Estimated by a model fitted to DFT

With estimated r²SCAN+rVV10, we obtain for the WSi2(110)/Bi4O7(010) interface (remark: this method failed a lab check: work of separation) an interface separation energy of 1.1 J/m².

Calculations on I4/m Ti4O5(101) on Fm-3m CaF2(111) with estimated r²SCAN+rVV10 (remark: this method failed a lab check: work of separation) yield an interface separation energy of 1.3 J/m².

Calculations on P63/mmc Mg(10-10) on Pmmn Cu3Al(021) with estimated r²SCAN+rVV10 yield an interface separation energy of 2 J/m².

With estimated r²SCAN+rVV10, we obtain for the BaF2(110)/ZrSe3(001) interface an interface separation energy of 0.2 J/m².

Calculations on C2/m Ni3Sn4(100) on P6/mmm YSi2(11-20) with estimated r²SCAN+rVV10 yield an interface separation energy of 2.6 J/m².

With estimated r²SCAN+rVV10, we obtain for Fm-3m ThN(100) on P63/mmc C(0001) an interface separation energy of 1.2 J/m².

With estimated r²SCAN+rVV10, we obtain for the Na2HgO2(110)/Te3SeO8(001) interface an interface separation energy of 0.4 J/m².

With estimated r²SCAN+rVV10, we obtain for the NbC(100)/NbB2(0001) interface an interface separation energy of 4.2 J/m².

Calculations on P4/mmm MnPt(001) on I4/mcm Cr5B3(001) with estimated r²SCAN+rVV10 yield an interface separation energy of 5.9 J/m².

Calculations on Fd-3m LaMg2(110) on Fd-3m C(110) with estimated r²SCAN+rVV10 (remark: this method failed a lab check: work of separation) yield an interface separation energy of 3.6 J/m².

With estimated r²SCAN+rVV10, we obtain for the NiMnSb(110)/CuAlTe2(110) interface (remark: this method failed a lab check: work of separation) an interface separation energy of 1.5 J/m².

Calculations on the LaPd3(100)/MgSiAs2(001) interface with estimated r²SCAN+rVV10 (remark: this method failed a lab check: work of separation) yield an interface separation energy of 2.7 J/m².

With estimated r²SCAN+rVV10, we obtain for Fe(110) on Ta-ended Ta2N(0001) (ε-Fe2N structure) (remark: this method has passed no lab check, and failed one on pairs that react) a work of interfacial separation per unit area of 5.5 J/m².

With estimated r²SCAN+rVV10, we obtain for the Ta2C(0001)/LaMg3(111) interface an interface separation energy of 3 J/m².

Calculations on the HoNiSb(110)/KI(110) interface with estimated r²SCAN+rVV10 yield an interface separation energy of 0.5 J/m².

With estimated r²SCAN+rVV10, we obtain for the TmTl(111)/Ti3Ge(110) interface an interface separation energy of 2.4 J/m².

Calculations on the Tb(0001)/B6As(01-12) interface with estimated r²SCAN+rVV10 (remark: this method failed a lab check: work of separation) yield an interface separation energy of 3.7 J/m².

Calculations on the SrMnO3(110)/CaCN2(01-12) interface with estimated r²SCAN+rVV10 yield an interface separation energy of 1 J/m².

With estimated r²SCAN+rVV10, we obtain for the Cr3C(001)/Co2AlSi2(0001) interface an interface separation energy of 4.8 J/m².

Calculations on the Ba2HfS4(001)/K2PtCl6(100) interface with estimated r²SCAN+rVV10 yield an interface separation energy of 0.3 J/m².

Calculations on Fm-3m LaH2(110) on I-42d CuInS2(110) with estimated r²SCAN+rVV10 (remark: this method failed a lab check: work of separation) yield an interface separation energy of 1.9 J/m².

Calculations on the Cu3Au(100)/Hf5Ge3(10-10) interface with estimated r²SCAN+rVV10 yield an interface separation energy of 3.7 J/m².

Calculations on the NiMnSb(100)/Hf2Ge(211) interface with estimated r²SCAN+rVV10 yield an interface separation energy of 3.3 J/m².

Calculations on Zn(0001) on IrSi(011) (MnP structure) with estimated r²SCAN+rVV10 (remark: this method has passed no lab check, and failed one on pairs that react) yield a work of interfacial separation per unit area of 2 J/m².